Surrogate-model predictions

With estimated HSE06, we obtain for a complex of Be at a Hf site and N at an O site in monoclinic HfO2 a binding energy associated with Be_Hf(-2) + N_O(+2) → Be_Hf–N_O(0) of 2.54 eV.
With surrogate HSE06, we obtain for interstitial Cl next to interstitial Fe in silicon (remark: shallow levels aren't counted) a ε(+1/0) − E_V of 0.98 eV.